SrCu2GeSi in I4mm / ML-r2SCAN / universal anisotropy index A^U 0.22